Estimates, from a fitted model

For each compound: ML-estimated cell parameter a [Å]; ML-estimated indentation hardness [GPa]; ML-estimated average atomic volume [Å³]; ML-estimated shear modulus [GPa]
Ag2BaC3CoN3 (I41/amd) = 7.76 3.4 17.96 20
Pb2SeI2 (R-3m) = 4.480 0.52 35.7 11
AlVCuCr (Fm-3m) = 6.119 5.7 13.02 75
antiperovskite La3SnC = 5.169 3.2 28.4 40
TlZn2S2 (I4/mmm) = 3.962 1.2 21.6 19
Cu0.42Bi2Te0.45Se2.55 (R-3m) = 4.325 1.1 28.0 18
SmHgPt (P-62m) = 7.31 3.4 21.7 34
Co2Ti1.17Sn0.83 (Fm-3m) = 6.063 9 13.90 80
Yb11Ir4 (Fm-3m) = 8.77 1.4 26.8 18
ScCdAg4 (F-43m) = 7.28 2.3 18.20 35
EuNiSb (F-43m) = 5.920 3.7 22.6 36
Co0.71Fe0.29Sb2O4F0.49 (P42/mbc) = 9.00 3.0 15.04 22